Estimated by a model fitted to DFT

4H-SiC (P63mc), F_C-S_C pair | estimated HSE06 | fixed-charge binding energy (q = +2): 0.89 eV
monoclinic HfO2, nearest-neighbor pair of Se replacing an O atom and La on the Hf site | ML-HSE06 | charge-neutral pair binding energy: 1.62 eV
silicon, O interstitial defect next to a vanadium interstitial defect | estimated DFT-HSE06 | binding energy (O_i× + vanadium_i•• -> (O_i–vanadium_i)••, > 0 is attractive): 0.58 eV
monoclinic ZrO2 (P21/c), complex of gallium replacing a zirconium atom and a sodium atom at an interstitial site | surrogate HSE06 | binding energy with the Fermi level at mid-gap: 0.83 eV
β-Si3N4, Zr on Si's site next to interstitial Fe | ML-estimated HSE06 | binding energy for Zr_Si(-1) + Fe_i(0) → Zr_Si–Fe_i(-1): 0.9 eV
β-Ga2O3, C_Ga-F_O complex | surrogate HSE06 | binding energy (Fermi level at the host's own trapped hole's level): 0.22 eV
Hf0.5Zr0.5O2 in hafnia's polar orthorhombic form, with Hf and Zr in alternate (001) planes, carbon at a hafnium site beside silver at a hafnium site | estimated HSE06 | pair binding energy at total charge -3: 0.9 eV
sinoite (Si2N2O), Zn on Si's site next to a vacancy of N | estimated HSE06 | binding energy (positive if they attract) (Zn_Si(-2) + v_N(0) → Zn_Si–v_N(-2)): 1.3 eV